{"compound": "Hf2Cu2Ag2Te4S3", "space_group": "P-1, triclinic", "method": "ML-DFT-HSE06", "estimated energy band gap [eV]": 0.19}
{"compound": "Ca2RuGe2", "space_group": "C2/m, monoclinic", "method": "ML-DFT-HSE06", "estimated energy band gap [eV]": 0.00}
{"compound": "GeTaF7", "space_group": "P21/m, monoclinic", "method": "ML-DFT-HSE06", "estimated energy band gap [eV]": 5.87}
{"compound": "uranyl oxide", "space_group": "Cmcm, orthorhombic", "method": "ML-DFT-HSE06", "estimated energy band gap [eV]": 3.47}
{"compound": "CsUO3I", "space_group": "P21/m, monoclinic", "method": "ML-DFT-HSE06", "estimated energy band gap [eV]": 2.61}
{"compound": "sodium orthoplumbate", "space_group": "Cmcm, orthorhombic", "method": "ML-GW (G0W0@HSE06)", "estimated energy band gap [eV]": 3.97}
{"compound": "Mg8Ga16Te16Se15O", "space_group": "P1, triclinic", "method": "ML-HSEsol", "estimated energy band gap [eV]": 2.11}
{"compound": "GeSc2O4", "space_group": "P21/c, monoclinic", "method": "ML-DFT-HSE06", "estimated energy band gap [eV]": 3.30}
{"compound": "ZrW2O8", "space_group": "P213", "method": "ML-G0W0 with spin-orbit coupling", "estimated energy band gap [eV]": 6.07}
{"compound": "LuWO4", "space_group": "P4/mmm, tetragonal", "method": "ML-DFT-HSE06", "estimated energy band gap [eV]": 1.18}
{"compound": "NaCa2Se", "space_group": "P4/nmm, tetragonal", "method": "ML-DFT-HSE06", "estimated energy band gap [eV]": 0.00}
{"compound": "Fr3Fe4OCl6Br7", "space_group": "P1", "method": "ML-DFT-HSE06", "estimated energy band gap [eV]": 2.93}